Learned estimates of DFT results for possibly hypothetical materials (not first-principles results).

[ML-r²SCAN+U and HSE06] Ag2FeSbO6 in P21/c: static dielectric constant = 22.1
[ML-r²SCAN+U and HSE06] PaB4S8 in Pmmm: static dielectric constant = 9.5